These calculated values have been blurred a little, so none is exact

Q: What does approximate HSE06 give for F occupying one O site paired with one F atom in place of a host O atom at nearest-neighbour distance in β-Ga2O3 in C2/m?
A: The complex binding energy for total charge +2 is -0.69 eV.

Task: estimate the approximate HSE06 result for the first-neighbour pair formed by substitutional F on the O site and Y on the Zr sublattice in monoclinic ZrO2.
Answer: neutral binding energy 5.19 eV

Q: What does approximate HSE06 give for interstitial O next to interstitial O in monoclinic HfO2 (remark: O_i–O_i(0) is lower with its parts further apart)?
A: The neutral binding energy is -0.05 eV.

Q: What does approximate HSE06 give for the 1NN complex of the Y-on-Al substitution with C occupying one N site in wurtzite AlN?
A: The binding energy, neutral complex from neutral partners is 0.16 eV.

Task: estimate the approximate HSE06 result for a Ta atom occupying a Sn site next to interstitial H in cassiterite (SnO2).
Answer: defect-pair binding energy for Ta_Sn(+1) + H_i(+1) → Ta_Sn–H_i(+2) -0.28 eV

Q: What does approximate HSE06 give for the N vacancy adjacent to one Al atom in place of a host B atom in bulk hexagonal BN (remark: Al_B–v_N(-1) has rearranged away from the named sites)?
A: The association energy for Al_B(0) + v_N(-1) → Al_B–v_N(-1) is 3.73 eV.

Task: estimate the approximate HSE06 result for Si on Sc's site next to a vacancy of Sc in cubic Sc2O3 in Ia-3 (remark: the host may rearrange around Si_Sc–v_Sc(+3); the host may rearrange around v_Sc(+2); a lower state of v_Sc(+2) may be missing).
Answer: complex binding energy with E_F at the host's own trapped hole's level 1.05 eV

Task: estimate the approximate r2SCAN result for the Be interstitial, q = +2 in Al2O3 (θ-phase).
Answer: migration energy (along [0 1 0]) 0.84 eV

Task: estimate the approximate HSE06 result for a nearest-neighbor pair of manganese substituting for gallium and beryllium substituting for gallium in wurtzite GaN in P63mc.
Answer: energy of the -1/-2 transition above the valence band top 1.89 eV

Q: What does approximate HSE06 give for an O interstitial beside an O atom at an interstitial site in beta-Si3N4 (remark: O_i–O_i can rearrange into a lower defect)?
A: The binding energy (positive if they attract) (between neutral defects) is 1.33 eV.

Q: What does approximate HSE06 give for a H_i interstitial beside a Mg atom occupying a Si site in 4H-SiC?
A: The transition level above valence band (+1/0) is 0.01 eV.

Q: What does approximate HSE06 give for the Mg-on-Zn substitution adjacent to a vacancy left by a missing In atom in crystalline InGaZnO4, with Ga and Zn ordered in rows (remark: Mg_Zn–v_In(-2) can rearrange into a lower defect; Mg_Zn–v_In can rearrange into a lower defect)?
A: The binding energy with the Fermi level at mid-gap is 0.12 eV.

Q: What does approximate r2SCAN give for S migration by the vacancy mechanism in GaP in F-43m (zinc-blende, on P's site, paired with a vacancy of P, charge +2) (remark: The guest and the vacancy have formal charges of one sign, so they may repel, and be kept together only by the definition)?
A: The migration enthalpy (in all three dimensions) is 2.34 eV.

Task: estimate the approximate HSE06 result for a Si atom occupying an Al site paired with the As vacancy in B3 AlAs (remark: Si_Al–v_As can rearrange into a lower defect).
Answer: Fermi-level-dependent binding energy at the valence band's top -0.73 eV

Task: estimate the approximate HSE06 result for As on Si's site next to a vacancy of Ge in SiGe, ordered as zinc blende (the real alloy is random) (remark: As_Si–v_Ge(0) can rearrange into a lower defect; v_Ge(0) can rearrange into a lower defect).
Answer: charge-neutral pair binding energy 1.86 eV

Task: estimate the approximate HSE06 result for Mg replacing a Ti atom in tetragonal SrTiO3 in I4/mcm (remark: sensitive to the host's soft mode; the perfect host can distort, which the reference lacks; the host may rearrange around Mg_Ti(0)).
Answer: 0/-2 charge-state transition energy above the VBM 0.77 eV